Approximate values from a learned model for materials that may not exist (not calculations)

Within ML-PBE0, HfLi2Ca2S5 (#12) (remark: without LO-TO splitting) is found to have a highest Γ-point phonon frequency of 384 cm^-1. AgIn2NaS2O2 (#69) was studied in ML-r²SCAN+rVV10 (remark: without LO-TO splitting), where its highest Γ-point phonon frequency equals 565 cm^-1. SnInPt3 (#166) was studied in ML-r2SCAN (remark: without LO-TO splitting), where its highest Γ-point phonon frequency equals 216 cm^-1. Within ML-r²SCAN+rVV10, magnesium indium selenide (MgIn2Se4) (#148) (remark: without LO-TO splitting) is found to have a highest Γ-point phonon frequency of 287 cm^-1. CoMnF5 (P-1) was studied in ML-r²SCAN+U (remark: without LO-TO splitting), where its highest Γ-point phonon frequency equals 552 cm^-1. AuSbSe2 (#166) was studied in ML-r2SCAN (remark: without LO-TO splitting), where its highest Γ-point phonon frequency equals 198 cm^-1. Within ML-r²SCAN+rVV10, LiFeTe2 (Pc) (remark: without LO-TO splitting) is found to have a highest Γ-point phonon frequency of 318 cm^-1. FeGdSeO6 (#163) was studied in ML-r²SCAN+U (remark: without LO-TO splitting), where its highest Γ-point phonon frequency equals 737 cm^-1. Ag6Co6Ca3Ba4O28 (#2) was studied in ML-r2SCAN (remark: without LO-TO splitting), where its highest Γ-point phonon frequency equals 694 cm^-1. MgPdO3 (R3c) was studied in ML-r²SCAN+U (remark: without LO-TO splitting), where its highest Γ-point phonon frequency equals 649 cm^-1. WMg3O6 (#148) was studied in ML-r²SCAN+U (remark: without LO-TO splitting), where its highest Γ-point phonon frequency equals 867 cm^-1. tin monosulfide (SnS) (#87) was studied in ML-r²SCAN+rVV10 (remark: without LO-TO splitting), where its highest Γ-point phonon frequency equals 290 cm^-1. CaGa3Fe3Ni2O13 (P1) was studied in ML-r²SCAN+U (remark: without LO-TO splitting), where its highest Γ-point phonon frequency equals 683 cm^-1. Within ML-r²SCAN+U+rVV10, WVFeO7 (#2) (remark: without LO-TO splitting) is found to have a highest Γ-point phonon frequency of 1026 cm^-1. Within ML-r2SCAN, Ta4Ge5P7Pt5Au2 (#82) (remark: without LO-TO splitting) is found to have a highest Γ-point phonon frequency of 394 cm^-1. Within ML-r2SCAN, Ca6HfTi3W3O23 (Cm) (remark: without LO-TO splitting) is found to have a highest Γ-point phonon frequency of 903 cm^-1. Within ML-r2SCAN, Nb2SrRa3O9 (#164) (remark: without LO-TO splitting) is found to have a highest Γ-point phonon frequency of 798 cm^-1. orthorhombic perovskite OsSrO3 was studied in ML-r2SCAN (remark: without LO-TO splitting), where its highest Γ-point phonon frequency equals 681 cm^-1. Within ML-r2SCAN, SrRa3Si8O8N8 (#1) (remark: without LO-TO splitting) is found to have a highest Γ-point phonon frequency of 1109 cm^-1. YZrCoNiSb2 (R3m) was studied in ML-r²SCAN+rVV10 (remark: without LO-TO splitting), where its highest Γ-point phonon frequency equals 237 cm^-1. Ag2Al2SeS3 (C2) was studied in ML-r2SCAN (remark: without LO-TO splitting), where its highest Γ-point phonon frequency equals 440 cm^-1. Within ML-r²SCAN+U, Gd2Mo3O12 (P-421m) (remark: without LO-TO splitting) is found to have a highest Γ-point phonon frequency of 990 cm^-1. Sc2BiCsO6 (#1) was studied in ML-r2SCAN (remark: without LO-TO splitting), where its highest Γ-point phonon frequency equals 647 cm^-1. CdMnCaI3F3 (#2) was studied in ML-r²SCAN+U+rVV10 (remark: without LO-TO splitting), where its highest Γ-point phonon frequency equals 379 cm^-1.